Estimated by a model fitted to DFT

{"formula": "β-Si3N4", "sg": "P63/m", "case": "iron on the silicon site paired with selenium substituting for nitrogen", "xc": "ML-estimated HSE06", "remark": "shallow levels aren't counted", "thermodynamic charge transition level (+1/0) from the valence band [eV]": 0.61}
{"formula": "α-Al2O3", "sg": "R-3c", "case": "substitutional beryllium on the aluminum sublattice next to a hafnium atom occupying an aluminum site", "xc": "surrogate HSE06", "remark": "shallow levels aren't counted", "transition level above valence band (0/-1) [eV]": 7.21}
{"formula": "beta-SiC", "case": "C vacancy immediately neighbouring Ga at a site normally held by Si", "xc": "ML-HSE06", "remark": "shallow levels aren't counted", "transition level above valence band (+1/0) [eV]": 2.14}
{"formula": "cubic Y2O3", "case": "carbon substituting for yttrium paired with tantalum on the yttrium site", "xc": "estimated HSE06", "remark": "shallow levels aren't counted", "ε(-2/-3) above the valence band maximum [eV]": 4.97}
{"formula": "silicon", "case": "interstitial chlorine next to a cobalt interstitial", "xc": "ML-estimated HSE06", "remark": "shallow levels aren't counted", "+1/0 level, VBM-referenced [eV]": 0.67}
{"formula": "alpha-quartz SiO2", "sg": "P3221", "case": "1NN complex of a single Na interstitial with the F_i defect", "xc": "ML-estimated HSE06", "remark": "shallow levels aren't counted", "0/-2 charge-state transition energy above the VBM [eV]": 7.52}
{"formula": "m-HfO2", "case": "Ba at a site normally held by Hf and O at an interstitial site side by side", "xc": "ML-estimated HSE06", "remark": "shallow levels aren't counted", "transition level above valence band (0/-2) [eV]": 1.88}
{"formula": "diamond", "case": "complex of Bi on the C sublattice and Be occupying one C site at nearest-neighbour separation", "xc": "ML-HSE06", "remark": "shallow levels aren't counted", "ε(0/-1) above the valence band maximum [eV]": 2.68}
{"formula": "wurtzite GaN", "case": "V_Ga defect as a nearest neighbour of the Li interstitial", "xc": "ML-HSE06", "remark": "shallow levels aren't counted", "0/-1 level relative to the VBM [eV]": 1.05}
{"formula": "zinc-blende SiGe", "sg": "F-43m", "case": "vacant Ge site beside Hf in place of one Ge atom, an ordered alloy", "xc": "ML-estimated HSE06", "remark": "shallow levels aren't counted", "energy of the 0/-1 transition above the valence band top [eV]": 0.44}
{"formula": "bixbyite In2O3", "case": "manganese replacing an indium atom paired with yttrium in place of one indium atom", "xc": "ML-HSE06", "remark": "shallow levels aren't counted", "E(+1/0) − E_VBM [eV]": 1.48}
{"formula": "litharge-type SnO", "case": "nearest-neighbor pair of N at an O site and Fe at a Sn site", "xc": "ML-HSE06", "remark": "shallow levels aren't counted", "+1/0 level relative to the VBM [eV]": 0.13}